Surrogate-model predictions

According to ML-predicted HSE06, the (V$_{O}$–Ag$_{Ge}$) defect complex in rutile germanium oxide has a binding energy of the complex (positive = bound) for (Ag$_{Ge}$–V$_{O}$) (q = 0) from Ag$_{Ge}$ (q = -2) + V$_{O}$ (q = +2) of 2.82 eV.
At the surrogate HSE06 level, Pt on C's site next to Pt on C's site in 4H-SiC (space group P63mc) shows a binding energy of the complex (positive = bound) for (Pt$_{C}$–Pt$_{C}$) (q = +3) from Pt$_{C}$ (q = +1) + Pt$_{C}$ (q = +2) of 0.27 eV.
According to ML-estimated HSE06, a vacancy of O next to interstitial Na in HfZrO4 (space group Pc) (an ordered alloy) has a binding energy of the complex (positive = bound) for (V$_{O}$–Na$_{i}$) (q = +3) from V$_{O}$ (q = +2) + Na$_{i}$ (q = +1) of 0.02 eV.
At the estimated HSE06 level, the (N$_{As}$–Al$_{Ga}$) defect complex in gallium(III) arsenide shows a binding energy of the complex (positive = bound) for (Al$_{Ga}$–N$_{As}$) (q = 0) from Al$_{Ga}$ (q = 0) + N$_{As}$ (q = 0) of 0.27 eV.
At the surrogate HSE06 level, the (Sc$_{Hf}$–Cu$_{Hf}$) defect complex in monoclinic hafnium dioxide shows a binding energy of the complex (positive = bound) for E$_{F}$ = E$_{v}$ + E$_{g}$/2 of -0.18 eV.
At the ML-predicted HSE06 level, the (Na$_{Ga}$–C$_{O}$) defect complex in beta-gallia (space group C2/m) shows a binding energy of the complex (positive = bound) for (C$_{O}$–Na$_{Ga}$) (q = -2) from C$_{O}$ (q = 0) + Na$_{Ga}$ (q = -2) of -0.55 eV.
According to ML-estimated HSE06, the (Co$_{i}$–Li$_{Ga}$) defect complex in gallium(III) nitride has a binding energy of the complex (positive = bound) for (Li$_{Ga}$–Co$_{i}$) (q = +2) from Li$_{Ga}$ (q = 0) + Co$_{i}$ (q = +2) of 2.86 eV.
According to ML-HSE06, Ge on Zn's site next to N on Te's site in ZnTe (space group F-43m) has a binding energy of the complex (positive = bound) for (Ge$_{Zn}$–N$_{Te}$) (q = +1) from Ge$_{Zn}$ (q = +2) + N$_{Te}$ (q = -1) of 0.87 eV.
According to ML-HSE06, Be on In's site next to interstitial Be in bixbyite In2O3 (space group Ia-3) has a binding energy of the complex (positive = bound) for (Be$_{In}$–Be$_{i}$) (q = +1) from Be$_{In}$ (q = -1) + Be$_{i}$ (q = +2) of 1.78 eV.
At the surrogate HSE06 level, Mg on Al's site next to Sc on Al's site in zinc-blende AlAs (space group F-43m) shows a binding energy of the complex (positive = bound) for E$_{F}$ = E$_{v}$ + E$_{g}$/2 of 0.01 eV.
According to ML-estimated HSE06, the (O$_{i}$–In$_{C}$) defect complex in carbon (space group Fd-3m) has a binding energy of the complex (positive = bound) for (In$_{C}$–O$_{i}$) (q = +1) from In$_{C}$ (q = +1) + O$_{i}$ (q = 0) of 2.77 eV.
According to ML-predicted HSE06, B on Ti's site next to F on O's site in rutile TiO2 (space group P42/mnm) has a binding energy of the complex (positive = bound) for (B$_{Ti}$–F$_{O}$) (q = +2) from B$_{Ti}$ (q = +1) + F$_{O}$ (q = +1) of 0.33 eV.
At the estimated HSE06 level, the (Na$_{i}$–V$_{O}$) defect complex in α-aluminium oxide shows a binding energy of the complex (positive = bound) for (V$_{O}$–Na$_{i}$) (q = -3) from V$_{O}$ (q = -2) + Na$_{i}$ (q = -1) of 2.24 eV.
According to ML-HSE06, the (V$_{N}$–I$_{N}$) defect complex in β-silicon nitride has a binding energy of the complex (positive = bound) for (I$_{N}$–V$_{N}$) (q = -2) from I$_{N}$ (q = 0) + V$_{N}$ (q = -2) of 2.5 eV.
According to ML-predicted HSE06, the (C$_{i}$–Al$_{Zr}$) defect complex in m-zirconium oxide has a binding energy of the complex (positive = bound) for (Al$_{Zr}$–C$_{i}$) (q = -3) from Al$_{Zr}$ (q = -1) + C$_{i}$ (q = -2) of 0.14 eV.
At the ML-HSE06 level, the (V$_{Mg}$–V$_{Mg}$) defect complex in magnesia shows a binding energy of the complex (positive = bound) for (V$_{Mg}$–V$_{Mg}$) (q = -2) from V$_{Mg}$ (q = -1) + V$_{Mg}$ (q = -1) of 0.85 eV.
According to ML-predicted HSE06, the (Zr$_{Zn}$–Be$_{Zn}$) defect complex in zinc-blende ZnS (space group F-43m) has a binding energy of the complex (positive = bound) for neutral defects of 0.21 eV.
At the surrogate HSE06 level, the (Si$_{i}$–Si$_{i}$) defect complex in silicon shows a binding energy of the complex (positive = bound) for n-type limit, E$_{F}$ = E$_{c}$ of 3.55 eV.
At the ML-predicted HSE06 level, the (W$_{Se}$–Mg$_{W}$) defect complex in 2H-tungsten diselenide (space group P6$_{3}$/mmc) shows a binding energy of the complex (positive = bound) for n-type limit, E$_{F}$ = E$_{c}$ of 0.12 eV.
According to surrogate HSE06, a vacancy of O next to interstitial Cu in wurtzite BeO (space group P63mc) has a binding energy of the complex (positive = bound) for (V$_{O}$–Cu$_{i}$) (q = -2) from V$_{O}$ (q = -1) + Cu$_{i}$ (q = -1) of 3.84 eV.
At the ML-estimated HSE06 level, interstitial C next to interstitial Li in wurtzite ZnO (space group P63mc) shows a binding energy of the complex (positive = bound) for E$_{F}$ = E$_{v}$ + E$_{g}$/2 of -0.14 eV.
At the ML-predicted HSE06 level, the (F$_{i}$–Cr$_{i}$) defect complex in zinc(II) selenide shows a binding energy of the complex (positive = bound) for neutral defects of 2.07 eV.
At the ML-estimated HSE06 level, the (Nb$_{La}$–N$_{O}$) defect complex in hexagonal lanthanum(III) oxide shows a binding energy of the complex (positive = bound) for (N$_{O}$–Nb$_{La}$) (q = -3) from N$_{O}$ (q = -1) + Nb$_{La}$ (q = -2) of 0.24 eV.
According to surrogate HSE06, the (Be$_{i}$–Ga$_{Mo}$) defect complex in molybdenite (molybdenum(IV) sulfide) (space group P6$_{3}$/mmc) has a binding energy of the complex (positive = bound) for (Ga$_{Mo}$–Be$_{i}$) (q = 0) from Ga$_{Mo}$ (q = -2) + Be$_{i}$ (q = +2) of 2.17 eV.
At the ML-predicted HSE06 level, a vacancy of O next to interstitial K in α-quartz SiO2 (space group P3221) shows a binding energy of the complex (positive = bound) for (V$_{O}$–K$_{i}$) (q = 0) from V$_{O}$ (q = 0) + K$_{i}$ (q = 0) of 1.57 eV.
According to estimated HSE06, the (Sr$_{La}$–Ni$_{La}$) defect complex in rhombohedral lanthanum aluminum oxide (space group R-3c) has a binding energy of the complex (positive = bound) for neutral defects of 0.68 eV.
At the ML-estimated HSE06 level, Hf on Sn's site next to In on Sn's site in rutile SnO2 (space group P42/mnm) shows a binding energy of the complex (positive = bound) for (Hf$_{Sn}$–In$_{Sn}$) (q = -1) from Hf$_{Sn}$ (q = 0) + In$_{Sn}$ (q = -1) of 0.11 eV.
At the ML-predicted HSE06 level, Ge on Al's site next to Sn on Al's site in wurtzite AlN (space group P63mc) shows a binding energy of the complex (positive = bound) for (Ge$_{Al}$–Sn$_{Al}$) (q = +2) from Ge$_{Al}$ (q = +1) + Sn$_{Al}$ (q = +1) of -0.55 eV.
At the estimated HSE06 level, the (Cd$_{B}$–Ca$_{B}$) defect complex in boron nitride (space group F-43m) shows a binding energy of the complex (positive = bound) for (Ca$_{B}$–Cd$_{B}$) (q = -2) from Ca$_{B}$ (q = -1) + Cd$_{B}$ (q = -1) of -0.7 eV.